Note: every value here is a machine-learned estimate of the named method's result; none was calculated or measured. Some random noise has been added.

In ML-predicted r2SCAN, the work of adhesion (energy per area to part the interface into relaxed surfaces, leaving the impurity where the energy is lower) associated with Tl(0001) on ζ-Fe2N-type Mo2C(110) with Cl at 3.3 atoms per nm² between them (remark: not checked against measurements) is 0.55 J/m².
With ML-predicted r2SCAN, the relaxed work of separation for Os(0001) on delafossite-type PdCoO2(01-12) with a sheet density of 7.3e14 Cl atoms per cm² between them (remark: not checked against measurements) is 0.3 J/m².
In the case of a layer of Ti(0001) on a substrate of rutile-type ZnF2(100) with Cl at a dose of 8.2e14 cm^-2 sandwiched between them (remark: this method has passed no lab check, and failed one on pairs that react), the separation energy per unit area (after relaxation, impurity kept on the side that minimizes the energy) from ML-predicted r2SCAN+rVV10 is about 0.92 J/m².
For the work of separation of the Pt(111)/rhenium trioxide-type ReO3(110) interface after the addition of N at 0.67 monolayer coverage (remark: not checked against measurements), ML-predicted r2SCAN yields 0.0 J/m².
Within ML-predicted r2SCAN+rVV10, the interfacial work of separation (both surfaces relaxed, impurity retained by the one that binds it more strongly) for the CuAu(101)/SiC(10-10) (4H structure) interface after the addition of N at 0.80 monolayer coverage (remark: this method failed its lab check) comes to 0.9 J/m2.
For reference, the ML-predicted r2SCAN relaxed adhesion energy (work per area to split the interface, minimized over which surface keeps the impurity) for Cu(001)/C-ended tungsten carbide-type WC(0001) with 3.9 atoms of Cl per square nanometre between film and substrate (remark: not checked against measurements) is about 1.8 J/m2.
The short answer is that the ML-predicted r2SCAN work of separation for Au(001) deposited over 6.0 atoms of S per square nanometre on scheelite-type HfGeO4(001) (remark: not checked against measurements) is 0.0 J/m².
The relaxed film-substrate work of separation obtained with ML-predicted r2SCAN+rVV10 for an interface holding H at an areal density of 4.3 nm^-2 between Cu(001) and TaB(111) (CrB structure) (remark: this method has passed no lab check, and failed one on pairs that react) is about 2.98 J/m².
Estimated relaxed work of separation for the In(101)/LiF(001) (rock salt structure) boundary decorated with 1.17 ML of Cl (remark: not checked against measurements) (ML-predicted r2SCAN): 0.15 J/m2.
ML-predicted r2SCAN work of adhesion (energy per area to part the interface into relaxed surfaces, leaving the impurity where the energy is lower) for Re(0001) on β-silicon nitride-type Si3N4(0001) with 8.0 C atoms per square nanometre where the two meet (remark: not checked against measurements): about 3.1 J/m².
ML-predicted r2SCAN+rVV10 puts the separation energy per unit area (after relaxation, impurity kept on the side that minimizes the energy) for SnO2(110) (rutile structure) coated with Rh(001), with an amount of C equivalent to 0.85 ML at the boundary (remark: this method failed a lab check: a work of adhesion's change between two substrates) at 1.4 J/m².
